Estimates for ideal, clean interfaces

Task: estimate the ML-estimated r²SCAN+rVV10 result for BaZrO3(110) [Pm-3m] covered by MgB2(10-10) [P6/mmm] (remark: this method failed a lab check: work of separation).
Answer: ideal work of separation 1.84 J/m2

Q: What does ML-estimated r²SCAN+rVV10 give for I4/mmm ZrAl3(101) on P-3m1 Ti2O(01-11)?
A: The ideal work of separation is 2.64 J/m2.

Q: What does ML-estimated r²SCAN+rVV10 give for TaSi2(10-10) [P6422] covered by Pt(100) [Fm-3m]?
A: The ideal work of separation is 5.2 J/m2.

Task: estimate the ML-estimated r²SCAN+rVV10 result for SrF2(110) [Fm-3m] covered by HoRh(110) [Pm-3m] (remark: this method failed a lab check: work of separation).
Answer: ideal work of separation 0.84 J/m2